Machine-learning estimates, not calculations

I4/m Nb<sub>21</sub>S<sub>8</sub>(110) on a Fm-3m ZrN(100) substrate | ML-r²SCAN+rVV10 | work of separation W<sub>sep</sub> 3.81 J/m²
P6<sub>3</sub>/mcm Zr<sub>5</sub>Al<sub>3</sub>C(10-11) on a Pmmn RuB<sub>2</sub>(100) substrate | ML-r²SCAN+rVV10 | work of separation W<sub>sep</sub> 4.37 J/m²
Fm-3m Co<sub>2</sub>MnGe(110) on a C2/c MgGeO<sub>3</sub>(110) substrate | ML-r²SCAN+rVV10 (remark: this method failed a lab check: work of separation) | work of separation W<sub>sep</sub> 0.92 J/m²
F-43m CdTe(100) on a P2<sub>1</sub>/c Ag<sub>2</sub>SiS<sub>3</sub>(001) substrate | ML-r²SCAN+rVV10 | work of separation W<sub>sep</sub> 0.63 J/m²
Fm-3m Co<sub>2</sub>FeAl(111) on a Pm-3m LaSn<sub>3</sub>(100) substrate | ML-r²SCAN+rVV10 | work of separation W<sub>sep</sub> 3.32 J/m²
Pm-3m YbHg(111) on Immm Ti3B4(001) | ML-r²SCAN+rVV10 | work of separation W<sub>sep</sub> 2.06 J/m²
P4/mmm TiAl(101) on a P6<sub>3</sub>/mmc Nb<sub>2</sub>GaC(0001) substrate | ML-r²SCAN+rVV10 | work of separation W<sub>sep</sub> 4.44 J/m²
Fm-3m Co<sub>2</sub>FeSi(110) on a Fm-3m PaAs(100) substrate | ML-r²SCAN+rVV10 | work of separation W<sub>sep</sub> 2.91 J/m²
P6<sub>3</sub>/mcm Hf<sub>5</sub>Si<sub>3</sub>(10-10) on an I-42d CuInS<sub>2</sub>(110) substrate | ML-r²SCAN+rVV10 (remark: this method failed a lab check: work of separation) | work of separation W<sub>sep</sub> 2.81 J/m²
P42/mnm V8N(110) on P6/mmm TaB2(10-12) | ML-r²SCAN+rVV10 | work of separation W<sub>sep</sub> 6.2 J/m²
P6<sub>3</sub>/mmc Ho(10-11) on a Fm-3m YSb(100) substrate | ML-r²SCAN+rVV10 | work of separation W<sub>sep</sub> 1.68 J/m²
I4/mcm Mo2B(101) on R-3m Sr3P2O8(01-12) | ML-r²SCAN+rVV10 (remark: this method failed a lab check: work of separation) | work of separation W<sub>sep</sub> 1.36 J/m²
P6/mmm NdGa2(0001) on R-3m RbNdO2(10-14) | ML-r²SCAN+rVV10 (remark: this method failed a lab check: work of separation) | work of separation W<sub>sep</sub> 1.01 J/m²
P6<sub>3</sub>/mmc Cr<sub>2</sub>AlC(10-10) on a Cmcm VB(111) substrate | ML-r²SCAN+rVV10 | work of separation W<sub>sep</sub> 3.02 J/m²
F-43m ZnS(100) on R-3m NaLuS2(10-14) | ML-r²SCAN+rVV10 | work of separation W<sub>sep</sub> 0.95 J/m²
Cmcm CaTi2O4(010) on P42/mnm MgF2(110) | ML-r²SCAN+rVV10 (remark: this method failed a lab check: work of separation) | work of separation W<sub>sep</sub> 1.1 J/m²
P6<sub>3</sub>/mcm Hf<sub>5</sub>Ge<sub>3</sub>(10-10) on a P6/mmm ScB<sub>2</sub>(0001) substrate | ML-r²SCAN+rVV10 | work of separation W<sub>sep</sub> 5.59 J/m²
P63/mmc Mo2GaC(0001) on I-42d CuBSe2(103) | ML-r²SCAN+rVV10 (remark: this method failed a lab check: work of separation) | work of separation W<sub>sep</sub> 2.8 J/m²
Fm-3m Au(100) on P4/nmm TmOI(001) | ML-r²SCAN+rVV10 (remark: this method failed a lab check: work of separation) | work of separation W<sub>sep</sub> 0.52 J/m²
Li(110)/PdCoO<sub>2</sub>(01−12) | ML-r²SCAN+rVV10 (remark: this method has passed no lab check, and failed one on pairs that react) | work of separation W<sub>sep</sub> 2.59 J/m²
Pnma PtSi(011) on a Pnnm Ti<sub>2</sub>Se(010) substrate | ML-r²SCAN+rVV10 | work of separation W<sub>sep</sub> 2.99 J/m²
P-3m1 Ag<sub>2</sub>F(01-11) on a Pnma P<sub>2</sub>O<sub>5</sub>(100) substrate | ML-r²SCAN+rVV10 (remark: this method failed a lab check: work of separation) | work of separation W<sub>sep</sub> 0.27 J/m²
P4<sub>2</sub>/mnm IrO<sub>2</sub>(100) on a Cmcm FeAl<sub>6</sub>(100) substrate | ML-r²SCAN+rVV10 | work of separation W<sub>sep</sub> 4.66 J/m²
Pm-3m SrTl(100) on a Pm-3m NiAl(110) substrate | ML-r²SCAN+rVV10 | work of separation W<sub>sep</sub> 1.93 J/m²